ML-r2SCAN with HSE06 band edges predicts that Pd on SiGe(001) (remark: this method failed a lab check) has an n-type barrier height of 0.75 eV.
ML-DFT-r2SCAN predicts that Zr3Cu8 (Pnma, #62) has a formation enthalpy of -0.15 eV per atom.
ML-DFT-r2SCAN predicts that Ca3Ni2O6 (R-3c, #167) has a K0 of 140 GPa.
ML-DFT-r2SCAN gives a neutral O vacancy in CaBSbO5 (P31, #144) (O-rich regime) an E_f of 2.69 eV.
ML-DFT-r2SCAN gives a neutral Ag vacancy in AgZn4Ga5 (C2/m, #12) (Ag-rich regime) an E_f of 0.29 eV.
ML-r2SCAN+rVV10 predicts that the (10-12) surface of AlIr2Si (P63/mmc) has a workfunction of 4.87 eV.
ML-r2SCAN+rVV10 predicts that the (001) surface of Ag5Sn5Te3As5Se2 (Pnma) has a surface energy σ of 0.38 J m⁻².
ML-DFT-r2SCAN gives Ga in dilute solid solution in rhenium (P63/mmc, #194) a solution enthalpy referenced to the pure solute element of 0.36 eV.
ML-r2SCAN+rVV10 gives the Sb(0001)–WO3(−101) interface (remark: this method failed a lab check) an interfacial cleavage energy of 0.35 J m⁻².
ML-r2SCAN on a learned potential's paths predicts that Ge hopping between interstitial positions in ordered MgSn0.5Ge0.5N2 (I-4, #82) (ion charge: 3, path: the easiest) has an activation barrier for hopping of 1.38 eV.
ML-DFT-r2SCAN predicts that crystalline RuV on amorphous ZrO2 (remark: a learned potential made the glass) has an unrelaxed work of separation of 3.32 J m⁻².
ML-DFT-r2SCAN gives Ni2SiO4 (I-42d) (temperature: 300) a mean κ_lat at 300 K with no phonon–isotope scattering (r2SCAN phonon BTE) of 13.2 W m⁻¹ K⁻¹.
ML-DFT-r2SCAN gives BaAu4Al (C2/m) a plasma energy of 4.32 eV.
ML-DFT-r2SCAN predicts that a dilute Si solute in Au (Fm-3m) has a solution enthalpy referenced to the pure solute element of 0.98 eV.
ML-r2SCAN+rVV10 gives monolayer ZrNCl on Pd(100) an unrelaxed work of separation W_sep of 0.57 J m⁻².
ML-DFT-r2SCAN predicts that the (111) TiPdFe2B8 surface (Pmc21, #26) has a surface energy σ of 2.09 J m⁻².